Formula  Symmetry  Functional  Predicted direct gap Eg^dir [eV]
C₁₀H₂₈Cl₄As₄Si  P1̄  ML-DFT-HSE06  4.17